Q: What does ML-r2SCAN meta-GGA give for NbZr3Ga2C2 (space group P3m1)?
A: The shear modulus is 98 GPa.